Surrogate-model predictions

With estimated r2SCAN, we obtain for mobile interstitial Mn in the +2 charge state in GaSb (space group F-43m) (zinc-blende) a rate-limiting migration barrier of 0.6 eV.

With ML-estimated r2SCAN, we obtain for the Te_O–V_O complex in the +2 charge state in ZrO2 (space group P42/nmc) (tetragonal) a migration barrier of 2.28 eV.

With ML-predicted HSE06, we obtain for a complex of an iron atom occupying an aluminum site and oxygen replacing a nitrogen atom in 2H-AlN a binding energy when E_F lies at the valence band's top of -0.27 eV.

With ML-HSE06, we obtain for In at a site normally held by C as a nearest neighbour of substitutional Cl on the Si site in 4H-SiC a binding energy for Cl_Si(+1) + In_C(-1) → Cl_Si–In_C(0) of 2.39 eV.

Calculations on Ti on the Hf sublattice and the Cd-on-Hf substitution on neighbouring sites in monoclinic HfO2 (space group P21/c) with ML-estimated HSE06 (remark: shallow levels aren't counted) yield a location of ε(-2/-3) above the valence band edge of 4.31 eV.

With estimated HSE06, we obtain for Fe(i) [+2] in Hf0.5Zr0.5O2 in hafnia's polar orthorhombic form, with Hf and Zr in alternate (001) planes a migration barrier of 2.37 eV.

With ML-predicted HSE06, we obtain for a Ga atom occupying an Al site next to Sc replacing a La atom in rhombohedral LaAlO3 (remark: shallow levels aren't counted) a position of the +1/0 level above the VBM of 0.26 eV.

With ML-predicted HSE06, we obtain for bromine substituting for nitrogen next to lithium replacing a gallium atom in wurtzite GaN a binding energy with pair and constituents neutral of 7.06 eV.

Calculations on a nearest-neighbor pair of Cd on the Zn site and substitutional Be on the Zn sublattice in wurtzite ZnO with ML-predicted HSE06 yield a binding energy (positive if they attract) (Be_Zn(0) + Cd_Zn(0) → Be_Zn–Cd_Zn(0)) of 0.13 eV.

Calculations on the Na_i defect adjacent to P substituting for Si in ZrSiO4 (space group I41/amd) with ML-predicted HSE06 (remark: shallow levels aren't counted) yield a location of ε(0/-2) above the valence band edge of 5.77 eV.

Calculations on the Y_Si-V_N complex in β-Si3N4 with ML-estimated HSE06 (remark: shallow levels aren't counted) yield a charge transition level (-2/-3) below the conduction band minimum of 0.02 eV.

Calculations on the O monovacancy as a nearest neighbour of Ca on the Ti sublattice in rutile TiO2 (space group P42/mnm) with surrogate HSE06 (remark: shallow levels aren't counted) yield a depth of the 0/-1 level below the CBM of 0.22 eV.